A fitted model's guesses for real and hypothetical materials (not calculations).

hexagonal Pd2B (No. 194); ML-r2SCAN meta-GGA; imaginary part of the dielectric constant at a wavelength of 633 nm 14.5
tetragonal Ir14ScAu (No. 123); ML-r2SCAN meta-GGA; imaginary part of the dielectric constant at a wavelength of 633 nm 34.8
Ca2SrNi4Ga2 (C2/m); ML-r2SCAN meta-GGA; imaginary part of the dielectric constant at a wavelength of 633 nm 13.2
hexagonal Zr6RhGa2 (No. 189); ML-r2SCAN meta-GGA; imaginary part of the dielectric constant at a wavelength of 633 nm 20.9
orthorhombic Zr3Nb2Rh (No. 65); ML-r2SCAN meta-GGA; imaginary part of the dielectric constant at a wavelength of 633 nm 23.5
Fe3Rh2Zn (P4/mmm); ML-r2SCAN meta-GGA; imaginary part of the dielectric constant at a wavelength of 633 nm 26.9
tetragonal Ti2Ge2Ga (No. 136); ML-r2SCAN meta-GGA; imaginary part of the dielectric constant at a wavelength of 633 nm 23.3
tetragonal CaPt2IrGe (No. 129); ML-r2SCAN meta-GGA; imaginary part of the dielectric constant at a wavelength of 633 nm 22.9